Machine-learning estimates, not calculations

Li(100) on SiS2(010) was studied in estimated r²SCAN+rVV10 (remark: this method failed a lab check: work of separation), where its work of separation equals 0.5 J/m².
Within estimated r²SCAN+rVV10, YRh2(100) on CdP2(100) (remark: this method failed a lab check: work of separation) is found to have a work of separation of 2.5 J/m².
Tm(10-11) on YCu5(10-10) was studied in estimated r²SCAN+rVV10, where its work of separation equals 3 J/m².
I4/mmm Mn3Ga(001) on Pbam Bi2Al4O9(010) was studied in estimated r²SCAN+rVV10 (remark: this method failed a lab check: work of separation), where its work of separation equals 1.6 J/m².
P63/mmc AlTi4N3(0001) on I4/mmm PbF4(001) was studied in estimated r²SCAN+rVV10 (remark: this method failed a lab check: work of separation), where its work of separation equals 8.3 J/m².
Within estimated r²SCAN+rVV10, Tl(0001) on CaF2(111) (remark: this method failed a lab check: work of separation) is found to have a work of separation of 0.3 J/m².
Within estimated r²SCAN+rVV10, Cu(100) on FeNi(001) is found to have a work of separation of 4 J/m².
NbRu(111) on TaNi2(110) was studied in estimated r²SCAN+rVV10, where its work of separation equals 4.9 J/m².